In0.1875Al0.8125As/In0.25Al0.75As0.5Sb0.5 on InP(001) was studied in ML-HSE06 + SOC (remark: this method failed a lab check), where its valence band discontinuity ΔEv (positive if higher in In0.1875Al0.8125As) equals -0.52 eV. Within ML-HSE06 + SOC, In0.75Ga0.25As0.8125Sb0.1875/InAs0.9375Sb0.0625 on GaSb(001) (remark: this method failed a lab check) is found to have a valence band discontinuity ΔEv (positive if higher in In0.75Ga0.25As0.8125Sb0.1875) of 0.12 eV.